# Learned estimates of DFT results for possibly hypothetical materials (not first-principles results)

Calculations on Zn10Ga13Fe2Cu5 (space group P-1) with ML-DFT-r2SCAN yield a log moment slope with log volume of 2.11.

Calculations on Sc3Mn8Zn (space group Cm) with ML-DFT-r2SCAN yield a log moment slope with log volume of 1.07.

Calculations on La2Ir5Si4 (space group P4/mbm) with ML-DFT-r2SCAN yield a log moment slope with log volume of 2.21.

With ML-DFT-r2SCAN, we obtain for MgCo8Pd3S9 (space group C2/m) a log moment slope with log volume of 3.40.

With ML-r2SCAN+U, we obtain for FrCr(CO3)2 (space group R-3) a log moment slope with log volume of 0.07.

With ML-DFT-r2SCAN, we obtain for V2ZnAs2Pd2Pt7 (space group F-43m) a log moment slope with log volume of 1.23.

Calculations on Cu₃HoPb₂Sr₂O₈ (space group P4/mmm) with ML-DFT-r2SCAN (remark: 4f moments left out) yield a log moment slope with log volume of 0.27.

Calculations on MnCrZr (space group Imma) with ML-DFT-r2SCAN yield a log moment slope with log volume of 1.64.

Calculations on Ti₂Ni₂CaO₇ (space group Fmm2) with ML-r2SCAN+U yield a log moment slope with log volume of 0.12.

Calculations on AgCuLa₃ (space group Cmcm) with ML-DFT-r2SCAN yield a log moment slope with log volume of 0.87.

With ML-DFT-r2SCAN, we obtain for Cu₃CrTi₂ (space group Immm) a log moment slope with log volume of 1.86.

Calculations on Al₆Ru₅Co (space group Immm) with ML-DFT-r2SCAN yield a log moment slope with log volume of 7.95.

With ML-DFT-r2SCAN, we obtain for CeGeOS₂ (space group C2/m) a log moment slope with log volume of 0.74.

Calculations on Zn₄FeHf (space group F4̄3m) with ML-DFT-r2SCAN yield a log moment slope with log volume of 1.37.

Calculations on Ti2NiSi2 (space group C2/m) with ML-DFT-r2SCAN yield a log moment slope with log volume of 4.98.

With ML-DFT-r2SCAN, we obtain for LaHf6MnAsN4O7 (space group P4/nmm) a log moment slope with log volume of 0.28.

With ML-DFT-r2SCAN, we obtain for Al₂Fe₄N (space group I4₁/amd) a log moment slope with log volume of 1.04.

With ML-r2SCAN+U, we obtain for Ca2MnWO6 (space group P21/c) a log moment slope with log volume of 0.08.

With ML-DFT-r2SCAN, we obtain for SnCo₅Sc₂B₂ (space group P4/mbm) a log moment slope with log volume of 3.69.

With ML-r2SCAN+U, we obtain for Mo₂CoKO₈ (space group P3̄m1) a log moment slope with log volume of 0.04.

Calculations on NiSr₂Ge₃ (space group P6/mmm) with ML-DFT-r2SCAN yield a log moment slope with log volume of 1.36.

With ML-DFT-r2SCAN, we obtain for SNi3 (space group P-31c) a log moment slope with log volume of 4.10.

Calculations on ZnAlNiFe (space group I4̄m2) with ML-DFT-r2SCAN yield a log moment slope with log volume of 1.16.

Calculations on MnTl₃Cl₅ (space group I4/mcm) with ML-r2SCAN+U+rVV10 yield a log moment slope with log volume of 0.02.